compound & method & remark & electron barrier height [eV] \\
\hline
Zr5Ge3–Ga2AsSb(001) interface & ML-r2SCAN with HSE06 band edges & this method failed a lab check & 0.12 \\